Values estimated by a neural network (not simulated directly):

P41212 TeO2(110) on Fm-3m Cu(111), fit 2 / ML-r²SCAN+rVV10 / shortest distance across: 2.00 Å
tetragonal ordered Sr0.5Ca0.5Sc (P4/mmm) / ML-r2SCAN / interband ε2 (2 eV): 10.7
Sn(100) bonded to quartz-structured GeO2(0001) / ML-r²SCAN+rVV10 / spacing: 3.31 Å
trigonal strontium magnesium nickel fluoride SrMgNiF6 (P-31c) / ML-r²SCAN+U and HSE06 / birefringence: 0.014
cubic InHf2(GeO4)3 (Fm-3m) / ML-r2SCAN / estimated band gap with spin-orbit coupling: 0.01 eV
Cd2Ag2Te3S2 (P1) / ML-r²SCAN+rVV10 / Young's modulus: 29.7 GPa
tetragonal intermetallic CrBe12 (I4/mmm) / ML-r2SCAN / universal anisotropy index: 0.133
orthorhombic calcium silver nickel nitride Ca2AgNiN2 (Pmmm) / ML-r2SCAN / permittivity at 633 nm (ε2): 3.1